Predictions of a model fitted to DFT.

When Sc2Nb2CrB4IrRu10 [Pma2, orthorhombic] is calculated with ML-r²SCAN, the interband ε2 (1.25 eV) is 32.
When BaRh4Ge6 [I-42m, tetragonal] is calculated with ML-r²SCAN, the interband ε2 (1.25 eV) is 14.
We ran ML-r²SCAN on MnIrGe2 [C2/m, monoclinic] and found that its interband ε2 (1.25 eV) is 25.
When Ba3Mo8Ga3 [Immm, orthorhombic] is calculated with ML-r²SCAN, the interband ε2 (1.25 eV) is 25.
When YSc2Zr2 [P4/mbm, tetragonal] is calculated with ML-r²SCAN, the interband ε2 (1.25 eV) is 29.
We ran ML-r²SCAN on La2Ag2O7 [Fd-3m, cubic] and found that its interband ε2 (1.25 eV) is 6.
When Y3Mg3Ga14Ir3 [P4mm, tetragonal] is calculated with ML-r²SCAN, the interband ε2 (1.25 eV) is 34.
When Ta3OAs [Cmcm, orthorhombic] is calculated with ML-r²SCAN, the interband ε2 (1.25 eV) is 34.